Surrogate-model predictions

We ran ML-estimated DFT-HSE06 on tellurium at a substitutional site next to palladium at a substitutional site in Ge-I (remark: shallow levels aren't counted) and found that its transition level above valence band (+2/+1) is 0.01 eV.
We ran estimated DFT-HSE06 on Nb on Hf's site next to Re on Hf's site in HfSiO4 [I41/amd] (remark: shallow levels aren't counted) and found that its transition level above valence band (+3/+2) is 2.09 eV.
We ran surrogate DFT-HSE06 on a silicon atom occupying a hafnium lattice site next to a scandium atom occupying a hafnium lattice site in monoclinic HfO₂ [P2₁/c] (remark: shallow levels aren't counted) and found that its transition level above valence band (+2/+1) is 0.26 eV.
We ran ML-predicted DFT-HSE06 on a nitrogen atom occupying a carbon lattice site next to a chlorine atom occupying a carbon lattice site in 4H-SiC (remark: shallow levels aren't counted) and found that its transition level above valence band (+1/0) is 2.3 eV.
We ran ML-estimated DFT-HSE06 on a native oxygen interstitial next to a magnesium atom occupying a silicon lattice site in α-quartz SiO₂ [P3₂21] (remark: shallow levels aren't counted) and found that its transition level above valence band (+1/0) is 1.37 eV.
When a zirconium atom occupying an aluminum lattice site next to a manganese atom occupying an aluminum lattice site in alpha-Al₂O₃ is calculated with surrogate DFT-HSE06 (remark: shallow levels aren't counted), the transition level above valence band (+1/0) is 2.91 eV.
We ran ML-DFT-HSE06 on a tin atom occupying an indium lattice site next to a molybdenum atom occupying an indium lattice site in CuAu-I ordered In₀.₅Ga₀.₅As (ordered alloy structure) (remark: shallow levels aren't counted) and found that its transition level above valence band (+2/+1) is 0.33 eV.
When a phosphorus atom occupying a gallium lattice site next to an arsenic atom occupying a gallium lattice site in β-Ga₂O₃ is calculated with ML-estimated DFT-HSE06 (remark: shallow levels aren't counted), the transition level above valence band (+2/0) is 3.68 eV.
We ran ML-DFT-HSE06 on a zirconium–hafnium divacancy in ordered Hf₀.₅Zr₀.₅O₂ [Pc] (ordered alloy structure) (remark: shallow levels aren't counted) and found that its transition level above valence band (-1/-2) is 1.58 eV.
When an interstitial iron atom next to a vacant tungsten site in 2H-WSe₂ is calculated with ML-predicted DFT-HSE06 (remark: shallow levels aren't counted), the transition level above valence band (0/-1) is 0.6 eV.
We ran ML-DFT-HSE06 on Hf on Ga's site next to interstitial H in wurtzite GaN [P63mc] (remark: shallow levels aren't counted) and found that its transition level above valence band (+2/0) is 2.1 eV.
We ran estimated DFT-HSE06 on an interstitial nickel atom next to an interstitial nickel atom in C [Fd3̄m] (remark: shallow levels aren't counted) and found that its transition level above valence band (-1/-2) is 5 eV.
When Fe on Zr's site next to Ge on Zr's site in monoclinic ZrO2 [P21/c] is calculated with estimated DFT-HSE06 (remark: shallow levels aren't counted), the transition level above valence band (-2/-4) is 4.06 eV.
When Al on In's site next to Li on Zn's site in InGaZnO4 [P2/m] (an ordered alloy) is calculated with ML-estimated DFT-HSE06 (remark: shallow levels aren't counted), the transition level above valence band (0/-1) is 0.67 eV.
When an interstitial potassium atom next to a vacant germanium site in zinc blende Si₀.₅Ge₀.₅ [F4̄3m] (ordered alloy structure) is calculated with ML-DFT-HSE06 (remark: shallow levels aren't counted), the transition level above valence band (-1/-2) is 0.81 eV.
When an interstitial oxygen atom next to a strontium atom occupying an aluminum lattice site in 2H-AlN is calculated with ML-estimated DFT-HSE06 (remark: shallow levels aren't counted), the transition level above valence band (+2/+1) is 0.11 eV.
We ran surrogate DFT-HSE06 on an interstitial vanadium atom next to an interstitial sodium atom in diamond cubic Si [Fd3̄m] (remark: shallow levels aren't counted) and found that its transition level above valence band (+1/0) is 0.92 eV.
We ran surrogate DFT-HSE06 on an interstitial cobalt atom next to a niobium atom occupying a cerium lattice site in cubic CeO₂ (remark: shallow levels aren't counted) and found that its transition level above valence band (+4/+3) is 1.48 eV.
We ran estimated DFT-HSE06 on Mg on Sn's site next to Nb on Sn's site in rutile SnO2 [P42/mnm] (remark: shallow levels aren't counted) and found that its transition level above valence band (0/-1) is 0.82 eV.